Surrogate-model predictions

crystal; functional; remark; W_sep [J m-2]
TiS3(10-1) (P21/m) on an Y2Si2O7(110) (C2/m) substrate; estimated r2SCAN+rVV10; -; 0.47
ScAl3N4(010) (Cm) [wurtzite (11-20)] on a GaN(11-20) (P63mc) substrate; estimated r2SCAN+rVV10; -; 4.29
TiAl(101) bonded to scheelite-type PbWO4(101); estimated r2SCAN+rVV10; this method failed a lab check: a work of adhesion's change between two substrates; 0.93
TbZn(100) (Pm-3m) on an Ir2Si(010) (Pnma) substrate; estimated r2SCAN+rVV10; -; 4.33
Ta2Ni(101) (I4/mcm) on a TiN(100) (Fm-3m) substrate; estimated r2SCAN+rVV10; -; 3.34
W(100) (Im-3m) on a Zr3AlN(010) (Cmcm) substrate; estimated r2SCAN+rVV10; -; 4.96
CoPt(100) (P4/mmm) on an YOF(0001) (R-3m) substrate; estimated r2SCAN+rVV10; this method failed a lab check: work of separation; 0.65
LaTaO4(001) (P21/c) on a La2Hf2O7(110) (Fd-3m) substrate; estimated r2SCAN+rVV10; -; 1.23
Zr(0001) bonded to molybdenum disilicide-type WSi2(101); estimated r2SCAN+rVV10; this method has passed no lab check, and failed one on pairs that react; 4.18
Cu2HgSiTe4(001) (I-42m) on a BaSnO3(100) (Pm-3m) substrate; estimated r2SCAN+rVV10; -; 0.92
Ni(001) on NaTaO3(010) (orthorhombic perovskite structure); estimated r2SCAN+rVV10; this method failed a lab check: a work of adhesion's change between two substrates; 0.82
InGaO3(10-12) (P63/mmc) on an Y2GeO5(10-1) (C2/c) substrate; estimated r2SCAN+rVV10; -; 1.58
KInTe2(100) (I4/mcm) on a Sr4As2O(101) (I4/mmm) substrate; estimated r2SCAN+rVV10; -; 0.55
NbSe2(0001) (P63/mmc) on a Ba3V2O8(0001) (R-3m) substrate; estimated r2SCAN+rVV10; this method failed a lab check: work of separation; 0.39
CoSn(0001) (P6/mmm) on an YN(100) (Fm-3m) substrate; estimated r2SCAN+rVV10; this method failed a lab check: work of separation; 1.52
Sr(111) bonded to C49-type HfSi2(111); estimated r2SCAN+rVV10; this method has passed no lab check, and failed one on pairs that react; 1.93
Ga2O3(100) (C2/m) on a PbClF(001) (P4/nmm) substrate; estimated r2SCAN+rVV10; -; 0.37
CoGe(001) (C2/m) on a CdZnTe2(112) (P-4m2) [zincblende (110)] substrate; estimated r2SCAN+rVV10; this method failed a lab check: work of separation; 1.48
YSi2(001) (I41/amd) on an AgLaOS(001) (P4/nmm) substrate; estimated r2SCAN+rVV10; this method failed a lab check: work of separation; 1.98
W(100) (Im-3m) on a TiAlN2(001) (P4/mmm) [rock salt (100)] substrate; estimated r2SCAN+rVV10; -; 3.8
InGaO3(10-12) (P63/mmc) on a Si(111) (Fd-3m) substrate; estimated r2SCAN+rVV10; -; 2.39
Au(100) (Fm-3m) on a SrSn(111) (Cmcm) substrate; estimated r2SCAN+rVV10; -; 1.94
SrPd2(100) (Fd-3m) on a BeTe(100) (F-43m) substrate; estimated r2SCAN+rVV10; this method failed a lab check: work of separation; 2.28
Fm-3m Pt(110) on Pm-3m AuZn(100); estimated r2SCAN+rVV10; -; 4.37
BaSiF6(11-20) (R-3m) on a PbI2(0001) (P63mc) substrate; estimated r2SCAN+rVV10; -; 0.18
Ag(100) (Fm-3m) on a MgH2(110) (P42/mnm) substrate; estimated r2SCAN+rVV10; this method failed a lab check: work of separation; 0.98
Cu(110) (Fm-3m) on a BaZrO3(100) (Pm-3m) substrate; estimated r2SCAN+rVV10; this method failed a lab check: work of separation; 1.33
Ni3Si(111) (Pm-3m) on an YAg(100) (Pm-3m) substrate; estimated r2SCAN+rVV10; -; 3.51
Cu2HgGeS4(110) (I-42m) on a ZrCoBi(110) (F-43m) substrate; estimated r2SCAN+rVV10; -; 1.92
Be(0001) bonded to tugarinovite-type WO2(111); estimated r2SCAN+rVV10; this method has passed no lab check, and failed one on pairs that react; 1.68
Pm-3m MgAu(100) on R-3c InF3(10-11); estimated r2SCAN+rVV10; this method failed a lab check: work of separation; 2.38
Co2AlSi2(11-20) (P-3m1) on an YSi2(103) (I41/amd) substrate; estimated r2SCAN+rVV10; -; 2.2